Every entry in this file is a machine-learned estimate of what the listed functional would return, not a calculated or measured result. Some random noise has been added.

For the Pt(111)/Al2O3(0001) (corundum structure) boundary decorated with F at an areal density of 8.9 nm^-2 (remark: not checked against measurements), we find the ML-r2SCAN relaxed separation work (lower of the values for leaving the impurity on the film or on the substrate) to be 1.68 J/m².
With exchange and correlation described by ML-r2SCAN+rVV10, the film-substrate work of separation (including relaxation, with the impurity remaining on the surface where it is more stable) for Pt(111) deposited over B at a coverage of 0.46 ML on corundum-type Al2O3(0001) (remark: this method failed a lab check: a work of adhesion's change between two substrates) is 2.2 J/m2.
In the ML-r2SCAN+rVV10 description of CrB-type NbB(010) covered first with 1.1e15 atoms/cm² of Zr and then with Pb(111) (remark: this method has passed no lab check, and failed one on pairs that react), the relaxed separation work is about 3.0 J/m2.
System: Au(111) deposited over 13.8 N atoms per square nanometre on B-ended rhenium diboride-type ReB2(0001) (remark: this method has passed no lab check, and failed one on pairs that react); functional: ML-r2SCAN+rVV10; separation energy per unit area (after relaxation, impurity kept on the side that minimizes the energy): 0.4 J/m².
Note on the interface between Ru(0001) and C54-type TiSi2(010) containing 13.5 atoms/nm² of C (remark: this method has passed no lab check, and failed one on pairs that react): relaxed separation energy per unit area with ML-r2SCAN+rVV10 is 3.30 J/m2.
Method: ML-r2SCAN+rVV10; property: work of separation after relaxation; structure: an overlayer of Cu(001) on B-ended aluminium diboride-type TiB2(0001) with Zr at an areal density of 11.4 nm^-2 at the buried interface (remark: this method has passed no lab check, and failed one on pairs that react); value: about 4.5 J/m2.
We report the ML-r2SCAN+rVV10 relaxed work of separation (cost per unit area of detaching the film, with the impurity on the more favourable face) for the Pt(001)/IrO2(110) (rutile structure) stack with Cl at 1/4 monolayer coverage between the layers (remark: this method has passed no lab check, and failed one on pairs that react) as about 1.6 J/m².
ML-r2SCAN+rVV10 predicts the relaxed work of separation (cost per unit area of detaching the film, with the impurity on the more favourable face) for the Co(0001)/rock salt-type TiC(110) boundary decorated with 6.6 atoms/nm² of B (remark: this method has passed no lab check, and failed one on pairs that react) to be 4.0 J/m².
In the case of the Cd(0001)/CoSi(110) (FeSi structure) junction incorporating 1.1e15 Ti atoms per square centimetre (remark: this method has passed no lab check, and failed one on pairs that react), the film-substrate work of separation (including relaxation, with the impurity remaining on the surface where it is more stable) from ML-r2SCAN+rVV10 is 2.1 J/m².
The work of separation after relaxation obtained with ML-r2SCAN for Pd(001) deposited over 0.42 ML of Si on HfO2(111) (baddeleyite structure) (remark: not checked against measurements) is 0.48 J/m².
If ML-r2SCAN is used for the Sb(0001)/Al2O3(100) (β-gallia structure) stack with an amount of S equivalent to 1.50 ML between the layers (remark: not checked against measurements), the resulting relaxed separation work (lower of the values for leaving the impurity on the film or on the substrate) is 0.1 J/m2.
For the work of adhesion (energy per area to part the interface into relaxed surfaces, leaving the impurity where the energy is lower) of Pt(111)/baddeleyite-type HfO2(001) with N at a coverage of 0.20 ML between film and substrate (remark: this method failed a lab check: a work of adhesion's change between two substrates), ML-r2SCAN+rVV10 yields 1.1 J/m2.
What does ML-r2SCAN give for the relaxed separation work (lower of the values for leaving the impurity on the film or on the substrate) of the Tl(0001)/ruthenium diboride-type OsB2(110) boundary decorated with Cl at 0.58 monolayer coverage (remark: not checked against measurements)? 0.4 J/m².
